Estimates for ideal, clean interfaces

[ML-predicted r2SCAN+rVV10] Ag (100) (Fm-3m)/Sr3P4 (100) (Fdd2) interface (remark: this method failed a lab check: work of separation): interfacial work of separation = 1.3 J/m²